Surrogate-model predictions

ML-predicted HSE06 gives the first-neighbour pair formed by substitutional Se on the O site and one Fe atom in place of a host Ga atom in monoclinic Ga2O3 (remark: shallow levels aren't counted) a +5/+4 thermodynamic level (from VBM) of 0.65 eV.
surrogate HSE06 gives barium on the hafnium site next to strontium replacing a hafnium atom in monoclinic HfO2 (remark: shallow levels aren't counted) a ε(-2/-4) − E_V of 2.27 eV.
estimated HSE06 predicts that a complex of Se substituting for N and a N atom at an interstitial site in wurtzite AlN (remark: shallow levels aren't counted) has a thermodynamic 0/-2 level above the valence band of 4.47 eV.